- Y<sub>4</sub>Mg<sub>4</sub>Sc<sub>4</sub>Nb<sub>3</sub>Co (space group P4mm): ML-r2SCAN meta-GGA predicted band gap 0.00 eV
- amorphous SiO<sub>2</sub>/HfO<sub>2</sub> with a mixed-oxide dipole layer (75% Pa, 25% Ga): ML-r2SCAN meta-GGA (remark: a learned potential made the glass; this method failed a lab check; the HfO2 is largely crystalline) Vth change -0.133 V
- AlAs/In0.625Ga0.375P on GaAs(001): ML-HSE06+SOC (remark: this method failed a lab check) CBM of the second layer relative to the first layer -0.10 eV
- ZrSi<sub>2</sub>(111)–Au(111) interface: ML-r²SCAN+rVV10 (remark: this method failed a lab check) reversible work per unit area to separate the interface into two free surfaces 2.21 J/m^2
- double perovskite Ba<sub>2</sub>CdTeO<sub>6</sub>(311) surface: ML-r2SCAN meta-GGA surface energy γ 1.20 J/m^2
- K<sub>2</sub>NaInP<sub>2</sub> (space group Ibam): ML-r²SCAN+rVV10 predicted band gap 1.59 eV
- Rb2KBiF6 (space group Fm-3m), F vacancy: ML-HSE06 hybrid DFT (remark: further charges may be stable) transition level ε(0/+1) measured from the VBM 3.74 eV
- Ca<sub>3</sub>Mg<sub>2</sub>Cu<sub>2</sub>Sb<sub>4</sub> (space group P2<sub>1</sub>): ML-r²SCAN+rVV10 electron effective mass m* 0.51 m_e